Estimates for ideal, clean interfaces

When Cmcm Hf3AlN(021) on Fm-3m Au(100) is calculated with estimated r²SCAN+rVV10, the interface separation energy is 4.04 J/m^2.
We ran estimated r²SCAN+rVV10 on Fm-3m ThP(100) on C2/m SrBi2O4(100) (remark: this method failed a lab check: work of separation) and found that its interface separation energy is 0.73 J/m^2.
When hexagonal BaAg5(0001) on top of monoclinic TaSe3(10-1) is calculated with estimated r²SCAN+rVV10, the interface separation energy is 1.04 J/m^2.
When Im-3m Cr(100) on Pa-3 RuTe2(100) is calculated with estimated r²SCAN+rVV10 (remark: this method failed a lab check: work of separation), the interface separation energy is 1.93 J/m^2.
We ran estimated r²SCAN+rVV10 on cubic PaN(100) on top of cubic TbN(100) (remark: this method failed a lab check: work of separation) and found that its interface separation energy is 3.47 J/m^2.
When cubic CeO2(111) on top of rhombohedral ZrCl2(0001) is calculated with estimated r²SCAN+rVV10, the interface separation energy is 0.31 J/m^2.
When tetragonal NbIr(100) on top of orthorhombic Mg2SiO4(101) is calculated with estimated r²SCAN+rVV10 (remark: this method failed a lab check: work of separation), the interface separation energy is 2.17 J/m^2.
We ran estimated r²SCAN+rVV10 on Pb(001) on V2C(110) (ζ-Fe2N structure) (remark: this method has passed no lab check, and failed one on pairs that react) and found that its work of interfacial separation per unit area is 2.08 J/m^2.
When cubic Ti3AlC(110) on top of cubic Na(110) is calculated with estimated r²SCAN+rVV10, the interface separation energy is 1.35 J/m^2.
When cubic TaIr3(100) on top of rhombohedral PdCoO2(01-15) is calculated with estimated r²SCAN+rVV10, the interface separation energy is 4.17 J/m^2.
We ran estimated r²SCAN+rVV10 on tetragonal MgH2(101) on top of rhombohedral Ga2O3(10-11) and found that its interface separation energy is 2.19 J/m^2.
We ran estimated r²SCAN+rVV10 on orthorhombic NiSi(011) on top of tetragonal TaP(001) and found that its interface separation energy is 4.35 J/m^2.
We ran estimated r²SCAN+rVV10 on trigonal Sm2O2S(0001) on top of trigonal BaZnO2(0001) and found that its interface separation energy is 1.07 J/m^2.
We ran estimated r²SCAN+rVV10 on Pm-3m ScRh3(100) on Fd-3m ZnGa2O4(100) (remark: this method failed a lab check: work of separation) and found that its interface separation energy is 2.93 J/m^2.
When Ta(110) on MoN-terminated MoN(11−20) is calculated with estimated r²SCAN+rVV10 (remark: this method has passed no lab check, and failed one on pairs that react), the work of interfacial separation per unit area is 4.88 J/m^2.
When orthorhombic Co2Si(001) on top of hexagonal Co(0001) is calculated with estimated r²SCAN+rVV10, the interface separation energy is 3.93 J/m^2.